Machine-learning estimates, not calculations

Calculations on the TiSe2 (0001)/CaAgAs (0001) interface with ML-estimated r2SCAN+rVV10 (remark: this method failed a lab check: work of separation) yield a work of separation of 0.82 J m⁻².

Calculations on the ZrTe3 (001)/RuSb2 (010) interface with ML-estimated r2SCAN+rVV10 (remark: this method failed a lab check: work of separation) yield a work of separation of 0.53 J m⁻².

Calculations on the Hf2Si (001)/Ca2GeO4 (101) interface with ML-estimated r2SCAN+rVV10 (remark: this method failed a lab check: work of separation) yield a work of separation of 1.53 J m⁻².

With ML-estimated r2SCAN+rVV10, we obtain for the MgTiO3 (0001)/Fe2O3 (0001) interface a work of separation of 3.01 J m⁻².

Calculations on the HfW2 (110)/Ra (110) interface with ML-estimated r2SCAN+rVV10 yield a work of separation of 1.99 J m⁻².

Calculations on the ZrB12 (110)/TiO2 (101) (I41/amd) interface with ML-estimated r2SCAN+rVV10 (remark: this method failed a lab check: work of separation) yield a work of separation of 2 J m⁻².

Calculations on the TaSi2 (0001)/PbI2 (0001) [4H polytype] interface with ML-estimated r2SCAN+rVV10 (remark: this method failed a lab check: work of separation) yield a work of separation of 0.82 J m⁻².

Calculations on the ScAl3 (100)/BaAg5 (10-10) interface with ML-estimated r2SCAN+rVV10 yield a work of separation of 2.01 J m⁻².

Calculations on the Y2C (0001)/PtP2 (100) interface with ML-estimated r2SCAN+rVV10 (remark: this method failed a lab check: work of separation) yield a work of separation of 3.35 J m⁻².

With ML-estimated r2SCAN+rVV10, we obtain for Fd-3m MgCu2(100) on Immm Ti3B4(001) a work of separation of 3.14 J m⁻².

Calculations on the NiGe (101)/MgPd (110) interface with ML-estimated r2SCAN+rVV10 yield a work of separation of 2.57 J m⁻².

With ML-estimated r2SCAN+rVV10, we obtain for the Ta (111)/Pr2O2Se (0001) interface (remark: this method failed a lab check: work of separation) a work of separation of 2.2 J m⁻².